AlNaGeTe₄ (I-4, No. 82), N dopant on a Ge site (N_Ge), in the growth that favours it most
functional: ML-r²SCAN+rVV10 with HSE06 band edges
remark: further charges may be stable
E_f(q = 0, E_F = E_VBM): 3.18 eV

Bi₆SO₁₂ (R-3, No. 148), antisite S on the Bi sublattice (S_Bi), in the growth that favours it most
functional: ML-r²SCAN+rVV10 with HSE06 band edges
remark: further charges may be stable
E_f(q = 0, E_F = E_VBM): 2.27 eV

GaZnAgTe₃ (Cm, No. 8), I dopant on a Te site (I_Te), in the growth that favours it most
functional: ML-r²SCAN+rVV10 with HSE06 band edges
remark: further charges may be stable
E_f(q = 0, E_F = E_VBM): 1.57 eV

Sn2SiS4 (P21/c), Sn on Si's site, in the growth that favours it most
functional: ML-r²SCAN+rVV10 with HSE06 band edges
remark: further charges may be stable
E_f(q = 0, E_F = E_VBM): 0.50 eV

Zn₂TeS (Cm, No. 8), Al dopant on a Zn site (Al_Zn), in the growth that favours it most
functional: ML-r²SCAN with HSE06 band edges
remark: further charges may be stable
E_f(q = 0, E_F = E_VBM): 1.30 eV

SnRhS (P2₁/c, No. 14), F dopant on a S site (F_S), in the growth that favours it most
functional: ML-r²SCAN with HSE06 band edges
remark: further charges may be stable
E_f(q = 0, E_F = E_VBM): 1.82 eV

ZnAg₂GeS₄ (I-4, No. 82), Sb dopant on a Ge site (Sb_Ge), in the growth that favours it most
functional: ML-r²SCAN with HSE06 band edges
remark: further charges may be stable
E_f(q = 0, E_F = E_VBM): 1.07 eV

GaAlRaGeTe₄S₂ (P-1, No. 2), Mg dopant on an Al site (Mg_Al), in the growth that favours it most
functional: ML-r²SCAN+rVV10 with HSE06 band edges
remark: further charges may be stable
E_f(q = 0, E_F = E_VBM): 1.32 eV

BaSiF₆ (barium fluosilicate) (R-3m, No. 166), Al dopant on a Si site (Al_Si), in the growth that favours it most
functional: ML-r²SCAN with HSE06 band edges
remark: further charges may be stable
E_f(q = 0, E_F = E_VBM): 1.56 eV

Al₄BaO₇ (Pmn2₁, No. 31), Si dopant on an Al site (Si_Al), in the growth that favours it most
functional: ML-r²SCAN with HSE06 band edges
remark: further charges may be stable
E_f(q = 0, E_F = E_VBM): 1.67 eV

AlGaCdSiAs₄ (P-42₁m, No. 113), Li dopant on a Si site (Li_Si), in the growth that favours it most
functional: ML-r²SCAN+rVV10 with HSE06 band edges
remark: further charges may be stable
E_f(q = 0, E_F = E_VBM): 1.70 eV

CsSbP₂O₈ (P-3, No. 147), F dopant on an O site (F_O), in the growth that favours it most
functional: ML-r²SCAN with HSE06 band edges
remark: further charges may be stable
E_f(q = 0, E_F = E_VBM): 1.55 eV

YAgSe₂ (P-3m1, No. 164), Zr dopant on an Y site (Zr_Y), in the growth that favours it most
functional: ML-r²SCAN with HSE06 band edges
remark: further charges may be stable
E_f(q = 0, E_F = E_VBM): 1.17 eV

ScGaN₂ (Pmc2₁, No. 26), Si dopant on a Sc site (Si_Sc), in the growth that favours it most
functional: ML-r²SCAN with HSE06 band edges
remark: further charges may be stable
E_f(q = 0, E_F = E_VBM): 1.23 eV

ZrGeTe₄ (Cmc2₁, No. 36), As dopant on a Te site (As_Te), in the growth that favours it most
functional: ML-r²SCAN+rVV10 with HSE06 band edges
remark: further charges may be stable
E_f(q = 0, E_F = E_VBM): 0.77 eV

Zn₂Al₄NbNa₃Ge₂Se₁₆ (C2, No. 5), N dopant on a Se site (N_Se), in the growth that favours it most
functional: ML-r²SCAN with HSE06 band edges
remark: further charges may be stable
E_f(q = 0, E_F = E_VBM): 2.84 eV